Surrogate-model predictions

| formula | theory | remark | result |
|---|---|---|---|
| P4/mmm PdHg(101) on P-4m2 CdZnTe2(001) [zincblende (100)] | ML-r²SCAN+rVV10 | this method failed a lab check: work of separation | work per unit area to separate the interface into two free surfaces 0.8 J m-2 |
| ZrC(100) covered by NbGe2(10-10) | ML-r²SCAN+rVV10 | - | work per unit area to separate the interface into two free surfaces 2.4 J m-2 |
| RuAl(100) covered by Mo2B(001) | ML-r²SCAN+rVV10 | - | work per unit area to separate the interface into two free surfaces 6.3 J m-2 |
| Mo5Ge3(101) covered by BaAg2(011) | ML-r²SCAN+rVV10 | - | work per unit area to separate the interface into two free surfaces 1.8 J m-2 |
| IrO2(100) covered by Cr3C2(101) | ML-r²SCAN+rVV10 | - | work per unit area to separate the interface into two free surfaces 3.8 J m-2 |
| Sr(111) on top of diamond-type C(001) | ML-r²SCAN+rVV10 | this method failed its lab check | reversible work per unit area to separate the interface into two free surfaces 2 J m-2 |
| TiGa3(112) covered by LaNi2(100) | ML-r²SCAN+rVV10 | - | work per unit area to separate the interface into two free surfaces 3 J m-2 |
| CuAlSe2(101) covered by Ni3B(010) | ML-r²SCAN+rVV10 | this method failed a lab check: work of separation | work per unit area to separate the interface into two free surfaces 2.4 J m-2 |
| P-3m1 HfTe2(0001) on R-3m Ba2NF(01-12) | ML-r²SCAN+rVV10 | this method failed a lab check: work of separation | work per unit area to separate the interface into two free surfaces 0.6 J m-2 |
| CuAl2(101) covered by Pb(111) | ML-r²SCAN+rVV10 | - | work per unit area to separate the interface into two free surfaces 1.4 J m-2 |
| YFeO3(100) covered by RbI(110) | ML-r²SCAN+rVV10 | - | work per unit area to separate the interface into two free surfaces 0.8 J m-2 |
| NbSb2(10-1) covered by Ti3Se4(10-10) | ML-r²SCAN+rVV10 | - | work per unit area to separate the interface into two free surfaces 1.4 J m-2 |
| ThGe(100) covered by TiC(100) | ML-r²SCAN+rVV10 | - | work per unit area to separate the interface into two free surfaces 2.4 J m-2 |
| Sr(111) on top of InTaO4(010) | ML-r²SCAN+rVV10 | this method failed a lab check: a work of adhesion's change between two substrates | reversible work per unit area to separate the interface into two free surfaces 2.4 J m-2 |
| Rb2PtCl6(111) covered by Li2Te(111) | ML-r²SCAN+rVV10 | - | work per unit area to separate the interface into two free surfaces 0.4 J m-2 |
| AgI(100) covered by BaPd(010) | ML-r²SCAN+rVV10 | this method failed a lab check: work of separation | work per unit area to separate the interface into two free surfaces 1.3 J m-2 |
| Rb2TeCl6(100) covered by HgPo(100) | ML-r²SCAN+rVV10 | this method failed a lab check: work of separation | work per unit area to separate the interface into two free surfaces 0.2 J m-2 |
| HgIn(11-20) covered by hexagonal La(0001) | ML-r²SCAN+rVV10 | - | work per unit area to separate the interface into two free surfaces 2.1 J m-2 |
| Ag2BaGeS4(001) covered by AlB2-type YSi2(11-20) | ML-r²SCAN+rVV10 | this method failed a lab check: work of separation | work per unit area to separate the interface into two free surfaces 0.6 J m-2 |
| SrMg2Sb2(0001) covered by MoC(10-10) | ML-r²SCAN+rVV10 | this method failed a lab check: work of separation | work per unit area to separate the interface into two free surfaces 1.4 J m-2 |
| P6/mmm YB2(11-20) on Cmcm ScGe2(001) | ML-r²SCAN+rVV10 | - | work per unit area to separate the interface into two free surfaces 2.4 J m-2 |
| Pb(100) covered by W5Si3(101) | ML-r²SCAN+rVV10 | - | work per unit area to separate the interface into two free surfaces 1.9 J m-2 |
| HgCdTe2(100) [zincblende (110)] covered by IrO2(110) | ML-r²SCAN+rVV10 | this method failed a lab check: work of separation | work per unit area to separate the interface into two free surfaces 1.4 J m-2 |
| Bi2O2Te(103) covered by Ni3S2(21-31) | ML-r²SCAN+rVV10 | this method failed a lab check: work of separation | work per unit area to separate the interface into two free surfaces 0.6 J m-2 |